Rough figures, taken from calculations and perturbed at random

Compound, Space group, Case, Functional, Remark, Result
baddeleyite-type hafnium oxide, -, F in an interstitial position complexed with a C substitutional on O, approximate HSE06, C_O–F_i(+4) can rearrange into a lower defect; C_O–F_i can rearrange into a lower defect; F_i can rearrange into a lower defect, association energy for C_O (q = +5) + F_i (q = -1) -> (C_O–F_i) (q = +4) (positive if bound) 2.92 eV
sapphire (alumina), -, Cu in an interstitial position complexed with a La substitutional on Al, approximate HSE06, La_Al–Cu_i(+2) is lower with its parts further apart, association energy for La_Al (q = 0) + Cu_i (q = +2) -> (La_Al–Cu_i) (q = +2) (positive if bound) 0.45 eV
c-silicon, -, F in an interstitial position complexed with substitutional Bi, approximate HSE06, -, association energy for Fermi energy at mid-gap (positive if bound) 0.13 eV
zinc-blende gallium arsenide, -, Te substitutional on As complexed with an O substitutional on As, approximate HSE06, the host may rearrange around O_As–Te_As(0), association energy for neutral defects (positive if bound) 1.46 eV
4H-silicon carbide, -, O in an interstitial position complexed with a Ga substitutional on Si, approximate HSE06, -, association energy for Ga_Si (q = -1) + O_i (q = -2) -> (Ga_Si–O_i) (q = -3) (positive if bound) -0.96 eV
wurtzite aluminum nitride, P6_3mc, Hf substitutional on Al complexed with a Be substitutional on Al, approximate HSE06, -, association energy for Be_Al (q = -1) + Hf_Al (q = +1) -> (Be_Al–Hf_Al) (q = 0) (positive if bound) 0.77 eV
beta-Ga2O3, C2/m, Ca on Ga's site next to Hf on Ga's site, approximate HSE06, -, association energy for neutral defects (positive if bound) 4.59 eV